Machine-learning estimates, not calculations

[ML-HSE06] zinc-blende GaSb (F-43m), Ti_Ga-V_Sb pair: neutral binding energy = 1.19 eV
[ML-HSE06] theta-Al2O3, F on O's site next to interstitial Na: neutral binding energy = 2.14 eV
[ML-predicted HSE06] monoclinic HfO2, Be_Hf substitution beside a Ba atom occupying a Hf site: charge-conserving binding energy for Ba_Hf(-1) + Be_Hf(-2) → Ba_Hf–Be_Hf(-3) = 1.46 eV
[ML-predicted HSE06] HfZrO4 (Pc), complex of Ge at a site normally held by Zr and the C_Zr substitutional defect at nearest-neighbour separation, an ordered alloy (remark: shallow levels aren't counted): transition level above valence band (+3/+2) = 0.65 eV
[ML-estimated HSE06] 4H-CSi, defect pair of Ga replacing Si and vanadium replacing Si: binding energy (positive if they attract) (between neutral defects) = 1.47 eV
[ML-predicted HSE06] zinc-blende GaAs (F-43m), substitutional Ta on the Ga site and the As vacancy side by side (remark: shallow levels aren't counted): ε(0/-1) referenced to the valence band edge = 1.01 eV
[ML-HSE06] zinc-blende InP (F-43m), iron on the indium site next to substitutional phosphorus on the indium sublattice: pair binding energy for a Fermi level at the conduction band's bottom = 0.19 eV
[surrogate r2SCAN] BeO, Ga on Be moving with a neighbouring V_Be in the -1 charge state, wurtzite: kinetic barrier to long-range diffusion = 2.03 eV
[surrogate HSE06] monoclinic ZrO2, Li at a Zr site beside an Al atom occupying a Zr site (remark: shallow levels aren't counted): transition level above valence band (-1/-2) = 1.33 eV
[ML-HSE06] B4 ZnO, complex of Ga occupying one Zn site and Sb at a site normally held by Zn at nearest-neighbour separation: complex binding energy for total charge +4 = -1.29 eV
[ML-HSE06] zircon-type ZrSiO4, one Cl atom in an interstitial position in the first coordination shell of Ag on the Zr sublattice (remark: shallow levels aren't counted): +2/+1 thermodynamic level (from VBM) = 0.15 eV
[ML-predicted HSE06] quartz-type GeO2, In substituting for Ge beside Hf in place of one Ge atom (remark: shallow levels aren't counted): ε(0/-1) − E_V = 1.56 eV
[surrogate HSE06] diamond-cubic Ge (Fd-3m), complex of S on the Ge site and a Li atom at an interstitial site (remark: shallow levels aren't counted): ε(+1/-1) referenced to the valence band edge = 0.73 eV
[surrogate HSE06] bixbyite Sc2O3, Ge on Sc's site next to interstitial Fe: binding energy of the complex formed via Ge_Sc(-3) + Fe_i(0) → Ge_Sc–Fe_i(-3) = 1.07 eV
[ML-r2SCAN] WSe2, interstitial Ti atoms in the 0 charge state, bulk 2H: migration barrier = 1.56 eV
[estimated HSE06] diamond, N on the C sublattice immediately neighbouring the Bi-on-C substitution: binding energy (positive if they attract) (between neutral defects) = 3.43 eV
[estimated HSE06] α-quartz SiO2, Be substituting for Si next to Li at an interstitial site: binding energy of the pair in charge state +1 = 0.65 eV
[estimated HSE06] α-SnO (P4/nmm), complex of Cd in place of one Sn atom and substitutional Sc on the Sn sublattice: equilibrium binding energy at the conduction band's bottom = -0.05 eV
[ML-estimated r2SCAN] TiO2 (P42/mnm), Mo migration by the interstitial mechanism, rutile, charge +6: migration energy = 1.27 eV
[ML-predicted HSE06] rhombohedral LaAlO3, substitutional Ca on the Al site in the first coordination shell of interstitial Cu (remark: shallow levels aren't counted): (+3/+2) level measured from the valence band maximum = 0.32 eV
[ML-estimated HSE06] bixbyite In2O3, complex of phosphorus in place of one indium atom and an extra, interstitial lithium atom: energy gain upon P_In(+2) + Li_i(+1) → P_In–Li_i(+3) = -0.12 eV
[surrogate HSE06] zinc-blende SiGe, nearest-neighbor pair of an iron atom at an interstitial site and a Ga_Si substitution, an ordered alloy: pair binding energy at total charge 0 = 0.41 eV
[surrogate HSE06] silicon, Al at a Si site next to Ca replacing a Si atom: binding energy for E_F pinned at the valence band's top = 1.43 eV
[estimated HSE06] rock-salt MgO, nearest-neighbor pair of a Ti_Mg substitution and Mg at an O site (remark: shallow levels aren't counted): ε(0/-1) above the valence band maximum = 4.93 eV